Machine-learning estimates, not calculations

When a nearest-neighbor pair of a Si vacancy and Si on the O site in α-quartz SiO2 (P3221) is calculated with estimated HSE06, the binding energy with the Fermi level at the conduction band's bottom is -0.74 eV. When La occupying one Al site adjacent to a single Al interstitial in α-Al2O3 is calculated with estimated HSE06 (remark: shallow levels aren't counted), the charge transition level (+3/+1) below the conduction band minimum is 2.15 eV.